Q: What does ML-r²SCAN+rVV10 with HSE06 band edges give for single-layer HfSe2 contacted by Pd (100) (remark: this method failed a lab check)?
A: The electron barrier is 0.39 eV.

Task: estimate the ML-r²SCAN+rVV10 with HSE06 band edges result for single-layer WSe2 contacted by CuZn (110) (remark: this method failed a lab check).
Answer: electron barrier 0.66 eV

Task: estimate the ML-r²SCAN+rVV10 with HSE06 band edges result for single-layer GeS contacted by HfTe2 (remark: this method failed a lab check).
Answer: electron barrier 1.72 eV

Task: estimate the ML-r²SCAN+rVV10 with HSE06 band edges result for monolayer α-In2Se3 (tetrahedral In down) on ZrC(100) (remark: this method failed a lab check).
Answer: electron barrier 0.19 eV

Q: What does ML-r²SCAN+rVV10 with HSE06 band edges give for single-layer ZrS2 contacted by ZrC (100) (remark: this method failed a lab check)?
A: The electron barrier is 0.27 eV.

Task: estimate the ML-r²SCAN+rVV10 with HSE06 band edges result for monolayer InSe on Bi(01-12) (remark: this method failed a lab check).
Answer: electron barrier 0.22 eV

Task: estimate the ML-r²SCAN+rVV10 with HSE06 band edges result for single-layer Bi2Te3 contacted by Co (0001) (remark: this method failed a lab check).
Answer: electron barrier -0.82 eV

Q: What does ML-r²SCAN+rVV10 with HSE06 band edges give for single-layer MoTe2 contacted by MoSi2 (110) (remark: this method failed a lab check)?
A: The electron barrier is 0.51 eV.

Task: estimate the ML-r²SCAN+rVV10 with HSE06 band edges result for monolayer PdSe2 on NiSi2(110) (remark: this method failed a lab check).
Answer: electron barrier 0.96 eV

Q: What does ML-r²SCAN+rVV10 with HSE06 band edges give for monolayer WSi2N4 on Ru(10-10) (remark: this method failed a lab check)?
A: The electron barrier is 0.64 eV.

Task: estimate the ML-r²SCAN+rVV10 with HSE06 band edges result for single-layer SnO contacted by IrO2 (110) (remark: this method failed a lab check).
Answer: electron barrier 2.24 eV

Task: estimate the ML-r²SCAN+rVV10 with HSE06 band edges result for single-layer arsenene contacted by ZrN (100) (remark: this method failed a lab check).
Answer: electron barrier 0.31 eV

Q: What does ML-r²SCAN+rVV10 with HSE06 band edges give for single-layer Bi2Se3 contacted by Mo (110) (remark: this method failed a lab check)?
A: The electron barrier is -0.48 eV.

Q: What does ML-r²SCAN+rVV10 with HSE06 band edges give for single-layer BiOCl contacted by Tl (0001) (remark: this method failed a lab check)?
A: The electron barrier is -0.42 eV.

Q: What does ML-r²SCAN+rVV10 with HSE06 band edges give for single-layer HfSe2 contacted by Au (111) (remark: this method failed a lab check)?
A: The electron barrier is 0.25 eV.

Q: What does ML-r²SCAN+rVV10 with HSE06 band edges give for monolayer WSSe (S side down) on Rh(111) (remark: this method failed a lab check)?
A: The electron barrier is 0.80 eV.

Q: What does ML-r²SCAN+rVV10 with HSE06 band edges give for single-layer phosphorene contacted by Ir (100) (remark: this method failed a lab check)?
A: The electron barrier is 0.28 eV.

Q: What does ML-r²SCAN+rVV10 with HSE06 band edges give for single-layer BiOBr contacted by In (001) (remark: this method failed a lab check)?
A: The electron barrier is -0.38 eV.

Task: estimate the ML-r²SCAN+rVV10 with HSE06 band edges result for single-layer Bi2Te3 contacted by Sc (0001) (remark: this method failed a lab check).
Answer: electron barrier -0.70 eV

Q: What does ML-r²SCAN+rVV10 with HSE06 band edges give for single-layer SnSe2 contacted by In (101) (remark: this method failed a lab check)?
A: The electron barrier is 0.03 eV.

Task: estimate the ML-r²SCAN+rVV10 with HSE06 band edges result for single-layer WSSe (S side down) contacted by Rh (100) (remark: this method failed a lab check).
Answer: electron barrier 0.80 eV

Q: What does ML-r²SCAN+rVV10 with HSE06 band edges give for single-layer PdSe2 contacted by Ag (110) (remark: this method failed a lab check)?
A: The electron barrier is 0.69 eV.

Q: What does ML-r²SCAN+rVV10 with HSE06 band edges give for single-layer SnSe2 contacted by Sn (101) (remark: this method failed a lab check)?
A: The electron barrier is 0.05 eV.

Task: estimate the ML-r²SCAN+rVV10 with HSE06 band edges result for single-layer PbI2 contacted by Ru (10-10) (remark: this method failed a lab check).
Answer: electron barrier 0.20 eV

Q: What does ML-r²SCAN+rVV10 with HSE06 band edges give for single-layer MoSSe (Se side down) contacted by Td-WTe2 (remark: this method failed a lab check)?
A: The electron barrier is 0.97 eV.

Q: What does ML-r²SCAN+rVV10 with HSE06 band edges give for single-layer ZrS3 contacted by 1T-TaS2 (remark: this method failed a lab check)?
A: The electron barrier is 0.64 eV.

Task: estimate the ML-r²SCAN+rVV10 with HSE06 band edges result for monolayer α-In2Se3 (octahedral In down) on Ir(111) (remark: this method failed a lab check).
Answer: electron barrier -0.28 eV

Task: estimate the ML-r²SCAN+rVV10 with HSE06 band edges result for single-layer Bi2Se3 contacted by Ta2Se (remark: this method failed a lab check).
Answer: electron barrier -0.78 eV

Q: What does ML-r²SCAN+rVV10 with HSE06 band edges give for single-layer BiOCl contacted by TiSe2 (remark: this method failed a lab check)?
A: The electron barrier is 0.79 eV.

Task: estimate the ML-r²SCAN+rVV10 with HSE06 band edges result for monolayer GaS on Ag(110) (remark: this method failed a lab check).
Answer: electron barrier 0.39 eV

Task: estimate the ML-r²SCAN+rVV10 with HSE06 band edges result for monolayer TiS3 on RhTe2 (remark: this method failed a lab check).
Answer: electron barrier 0.52 eV

Q: What does ML-r²SCAN+rVV10 with HSE06 band edges give for monolayer WSi2N4 on AuIn2(111) (remark: this method failed a lab check)?
A: The electron barrier is 0.87 eV.